Estimated by a model fitted to DFT

compound & theory & remark & work of separation [J m⁻²] \\
\hline
hexagonal La(0001) on top of RbTbSe2(0001) & ML-predicted r2SCAN+rVV10 & this method failed a lab check: work of separation & 0.3 \\
Fm-3m LiF(100) on P4/nmm NdSF(001) & ML-predicted r2SCAN+rVV10 & - & 0.3 \\
Hf5Al3N(0001) on top of CoGa(111) & ML-predicted r2SCAN+rVV10 & - & 4.5 \\
Cu(111) on top of Sr4P2O(110) & ML-predicted r2SCAN+rVV10 & this method failed a lab check: work of separation & 0.9 \\
P63/mmc YSF(10-10) on F-43m AlP(110) & ML-predicted r2SCAN+rVV10 & - & 0.9 \\
FePd(101) on top of PbTe(100) & ML-predicted r2SCAN+rVV10 & this method failed a lab check: work of separation & 1.5 \\
Be(10-11) on top of Pd13Te3(100) & ML-predicted r2SCAN+rVV10 & - & 3.7 \\
YB2(10-10) on top of Sc5Si3(0001) & ML-predicted r2SCAN+rVV10 & - & 4.6 \\
P42/nmc Nb4O5(100) on I4/mcm W5Si3(100) & ML-predicted r2SCAN+rVV10 & - & 2.7 \\
Pt3Ge2(101) on top of HfSi(001) & ML-predicted r2SCAN+rVV10 & - & 3.1 \\
IrO2(101)–Pb(111) interface & ML-predicted r2SCAN+rVV10 & this method has passed no lab check, and failed one on pairs that react & 1.6 \\
FePt(001) on top of Cu3VSe4(100) & ML-predicted r2SCAN+rVV10 & this method failed a lab check: work of separation & 2.1 \\